Neural-network predictions for known or invented materials (not simulated directly)

V3W4Cr in P4/mmm, (001) surface by ML-r²SCAN → surface energy 3.5 J/m2
Fm-3m ZrB12(110) on P-4m2 HgCdTe2(001) [zincblende (100)] by ML-r²SCAN+rVV10 with HSE06 band edges (remark: this method failed a lab check) → electron barrier -0.2 eV
interface of Si0.65625Ge0.34375 with Ge0.9375Sn0.0625 grown on Ge(001) by ML-HSE06 with spin–orbit coupling (remark: this method failed a lab check) → hole barrier from the first layer into the second -0.5 eV
Sr5MgFe4(CO3)12 in No. 2 by ML-r²SCAN → formation energy -2.0 eV/atom
AlSi2Ge2AsPt12 in P1 by ML-r²SCAN → bulk modulus 196 GPa
Zn4O(AsO4)2 in No. 14, Sn-for-As substitution, in the growth that favours it most by ML-r²SCAN with HSE06 band edges (remark: further charges may be stable) → formation energy with Fermi level in mid gap 2.3 eV
WSeS in No. 186, Li interstitial defect by an ML model of the study of a defect (r²SCAN+rVV10, against HSE06's band edges) (remark: further charges may be stable) → defect's formation energy in mid-gap, under the growth that favours it 1.1 eV
Cu2In3Bi in No. 2 by ML-r²SCAN → estimated band gap 0.0 eV
Ti3MnFe2W3O18 in No. 73 by ML-HSE → estimated band gap 1.3 eV
a-B0.4Si0.36Ge0.24O1.8 by ML-r²SCAN+rVV10 (remark: a learned potential made the glass) → density 2.5 g/cm³
Bi2(TeO3)2(TeO4) in No. 15, N-for-O substitution by ML-HSE (remark: further charges may be stable) → transition level above valence band (+1/0) 1.3 eV
AgBiGa4S8 in No. 160 by ML-r²SCAN → hole mass 1.2 m_e
Zr4InSi7Mo6 in P21/c, (010) surface by ML-r²SCAN → adsorption energy of H by r2SCAN -0.6 eV
Zr3Cr2Si3(010) surface in No. 63 by ML-r²SCAN → adsorption energy of N by r2SCAN -1.8 eV
Ba2MnCo2Sb2 in No. 2 by ML-r²SCAN → formation energy -0.5 eV/atom
a-Si0.59Zn0.41O1.59 by ML-r²SCAN+rVV10 (remark: a learned potential made the glass) → Young's modulus 67 GPa
Be2GeSe4 in No. 82, temperature: 300 by ML-r²SCAN → mean lattice thermal conductivity with one isotope of each element at 300 K by the Boltzmann equation in r2SCAN 17 W/(m K)
VIr/AlAs(110) by ML-r²SCAN with HSE06 band edges (remark: this method failed a lab check) → electron barrier 0.8 eV
Ru2Si/In2AsP(110) by ML-r²SCAN → interface energy 0.9 J/m²
Ni3B/diamond(111) by ML-r²SCAN with HSE06 band edges (remark: this method failed a lab check) → electron barrier 4.4 eV
Ir2PdSb in Fm-3m by ML-r²SCAN → plasma frequency 5.4 eV
MgTi23O40 in No. 8 by ML-r²SCAN+U (remark: without LO-TO splitting) → highest zone-center phonon 785 cm-1
BaLa5In5TiO18 in P3 by ML-r²SCAN+U → formation energy -2.9 eV/atom
tetragonal TaP(101)/tetragonal Pb2ZrTiO6(100) [perovskite (110)] interface by ML-r²SCAN+rVV10 with HSE06 band edges (remark: this method failed a lab check) → electron barrier 0.8 eV